Surrogate-model predictions for possibly hypothetical materials (not calculations).

ML-DFT-r2SCAN gives Sr$_{2}$Nb$_{2}$O$_{7}$ [Ima2, No. 46] (absolute temperature 300 K) a lattice thermal conductivity κ$_{pure}$ of isotopically pure material of 2.2 W/(m K).

ML-DFT-r2SCAN predicts that ScY$_{3}$Zn$_{2}$ [Pmc2$_{1}$, No. 26] has an enthalpy of formation of -0.3 eV atom⁻¹.

ML-DFT-r2SCAN predicts that trigonal Sc₈Bi₂IrRuPt₂ [P31m, no. 157] has an enthalpy of formation of -0.9 eV atom⁻¹.

ML-r²SCAN with HSE06 band edges predicts that an Al-on-As substitution in Gd$_{2}$AsO$_{5}$ [P$\bar{1}$, No. 2] (remark: further charges may be stable) has a (0/-) level relative to the valence band maximum of 1.6 eV.

ML-r²SCAN+rVV10 gives ordered Mg$_{0.5}$Zn$_{0.5}$GeS$_{2}$ [I$\bar{4}$, No. 82] a directionally averaged lattice thermal conductivity κ$_{l}$ at 300 K for a monoisotopic composition (Peierls–Boltzmann equation, r2SCAN) of 4 W/(m K).

ML-r²SCAN with HSE06's shift predicts that amorphous As21Ge27Se52 (remark: a learned potential made the glass; this method failed a lab check) has an estimated optical band gap (Tauc) of 1.3 eV.

ML-DFT-r2SCAN gives K5V3O10 [P41212] a hole effective mass m$_{h}$* of 17 m₀.

ML-DFT-r2SCAN predicts that SnSeO$_{4}$ [P2$_{1}$/c, No. 14] has a directionally averaged lattice thermal conductivity κ$_{l}$ at 300 K for a monoisotopic composition (Peierls–Boltzmann equation, r2SCAN) of 3 W/(m K).

ML-r²SCAN+rVV10 predicts that wolframite InNbO$_{4}$(010) on top of rock-salt HoN(100) (remark: this method failed a lab check) has an ideal work of separation (W$_{sep}$) of 1.5 J/m².

ML-r²SCAN, averaged at 300 K, over all directions predicts that Mg6Cu2S4O3 [P21] has a mean hole effective mass m$_{h}$* of 2.0 m₀.

ML-r²SCAN+rVV10 predicts that amorphous Te68Nb17Ge9Al6 oxide (remark: a learned potential made the glass) has a gravimetric density of 5.2 g cm⁻³.

ML-DD-RSH-CAM predicts that a Zn vacancy defect in ordered Hg$_{0.75}$Zn$_{0.25}$S [P3$_{1}$21, No. 152] (remark: further charges may be stable) has a (+/0) level relative to the valence band maximum of 1.0 eV.

ML-DFT-HSE06 gives CoPtSc$_{2}$O$_{6}$ [P2$_{1}$/c, No. 14] a high-frequency relative permittivity of 5.4.

ML-HSE06 + SOC gives the junction between MgS$_{1-x}$Te$_{x}$ (x = 0.5625) and In$_{x}$Ga$_{1-x}$As (x = 0.875), coherently strained to (001)-oriented CdSe$_{0.6875}$Te$_{0.3125}$ (remark: this method failed a lab check) a band offset VBM(MgS$_{0.4375}$Te$_{0.5625}$) − VBM(In$_{0.875}$Ga$_{0.125}$As) of -1.0 eV.

ML-DFT-r2SCAN gives ZrZn in contact with Cd$_{2}$SeTe(110) a specific interfacial energy of 0.1 J/m².

ML-DFT-r2SCAN predicts that Sb and La on each other's sites in LaIrSb [P-62m] (charge: 0) has an antisite pair formation energy (nearby sites) of 3.1 eV.

ML-r²SCAN+rVV10 with HSE06 band edges predicts that monolayer WSSe (S side down) on HfTe2 (remark: this method failed a lab check) has an E$_{c}$ − E$_{F}$ at the interface of 0.8 eV.

ML-DFT-HSE06 gives Nd$_{3}$O$_{4}$Br [P2$_{1}$/c, No. 14] (remark: 4f levels left out) an estimated bandgap energy of 5.3 eV.

ML-r²SCAN with HSE06 band edges predicts that Nb$_{3}$In in contact with Ga$_{2}$AsP(110) (remark: this method failed a lab check) has an E$_{c}$ − E$_{F}$ at the interface of 1.0 eV.

ML-DFT-HSE06 predicts that germanium-tellurium glass (11 at.% Ge and 89 at.% Te) (remark: a learned potential made the glass) has an estimated E$_{gap}$ (excl. tail states) of 1.2 eV.

ML-DFT-r2SCAN predicts that the (010) facet of Cd$_{2}$ZnS$_{3}$ [Imm2, No. 44] (from the bulk band edges) has an ionization energy of 6.3 eV.

ML-DFT-r2SCAN gives the V–Fe exchange defect in V$_{2}$FePt$_{2}$ [C2/m, No. 12] (charge: 0) an antisite pair formation energy (nearby sites) of 0.1 eV.

ML-DFT-r2SCAN predicts that CaIr$_{2}$Ni$_{2}$ [I4/mmm, No. 139] has an enthalpy of formation of -0.2 eV atom⁻¹.

ML-DFT-r2SCAN gives YAgAl$_{4}$ [F$\bar{4}$3m, No. 216] an enthalpy of formation of -0.3 eV atom⁻¹.